Estimates for ideal, clean interfaces

{"formula": "I41/amd YVO4(100) on P-421m BaSe3(100)", "xc": "surrogate r²SCAN+rVV10", "interfacial work of separation [J/m²]": 0.38}
{"formula": "Zn(0001)/Hf3Si2(100)", "xc": "surrogate r²SCAN+rVV10", "interfacial work of separation [J/m²]": 2.91}
{"formula": "P21/c La2SiO5(100) on Fd-3m La2Hf2O7(110)", "xc": "surrogate r²SCAN+rVV10", "interfacial work of separation [J/m²]": 0.97}
{"formula": "Pm-3n W(100) on I4/mcm Mo5Ge3(110)", "xc": "surrogate r²SCAN+rVV10", "interfacial work of separation [J/m²]": 5.01}
{"formula": "Na2PtO2(011)/TlF(001)", "xc": "surrogate r²SCAN+rVV10", "interfacial work of separation [J/m²]": 0.58}
{"formula": "cubic ZnS(111)B/NaErS2(0001)", "xc": "surrogate r²SCAN+rVV10", "interfacial work of separation [J/m²]": 0.83}
{"formula": "TaN(10-11) [P-62m]/CuAl2(101)", "xc": "surrogate r²SCAN+rVV10", "interfacial work of separation [J/m²]": 2.54}
{"formula": "Cu(110)/PtGe2(101)", "xc": "surrogate r²SCAN+rVV10", "interfacial work of separation [J/m²]": 2.49}
{"formula": "TlAlF4(001)/hexagonal CdSe(11-20)", "xc": "surrogate r²SCAN+rVV10", "interfacial work of separation [J/m²]": 0.31}
{"formula": "Mn2Au(001)/ZnSnF6(11-20)", "xc": "surrogate r²SCAN+rVV10", "remark": "this method failed a lab check: work of separation", "interfacial work of separation [J/m²]": 1.6}
{"formula": "Ti3O(0001)/AuZn(110)", "xc": "surrogate r²SCAN+rVV10", "interfacial work of separation [J/m²]": 3.81}
{"formula": "Fe(110) on top of Mo2N(001)", "xc": "surrogate r²SCAN+rVV10", "remark": "this method has passed no lab check, and failed one on pairs that react", "interfacial work of separation [J/m²]": 3.96}